Learned estimates of DFT results (not simulated directly).

| compound | method | unrelaxed work of separation [J/m²] |
|---|---|---|
| PtSe2 monolayer/NbS2 | ML-r2SCAN+rVV10 | 0.3 |
| monolayer PtS2 on ZrSiSe | ML-r2SCAN+rVV10 | 0.3 |
| TiS3 monolayer/graphite | ML-r2SCAN+rVV10 | 0.3 |
| GaTe monolayer/Zn(10-10) | ML-r2SCAN+rVV10 | 0.3 |